crystal & space group & method & result \\
\hline
Ge1 Pd1 Ru2 & Amm2 & ML-r2SCAN & magnetization M 0.000 μB/atom \\
Ca3 Ga4 Mn5 O20 Te3 & C2/m & ML-r2SCAN+U & electron DOS effective mass 0.74 m_e \\
BaPtV2O8 & P-3 & ML-r2SCAN shifted to the HSE06 gap & direct contribution to the absorption coefficient at 589 nm 0.0 per μm \\
Ge3 Li6 S8 Te2 Zn1 & C2 & ML-HSE06 & estimated E$_g$^SOC 2.93 eV \\